monoclinic P$_{64}$V$_{15}$W (C2, monoclinic) (at 300 K) was studied in ML-DFT-r2SCAN, where its monoisotopic lattice thermal conductivity equals 10.5 W/m-K. Within an ML model of the study of adsorption in HSE06+D4 (starting from r²SCAN+rVV10's structures), a (211) slab of cubic GeInO (Fm$\bar{3}$m, cubic) is found to have a H adsorption energy (HSE06+D4) of -0.50 eV.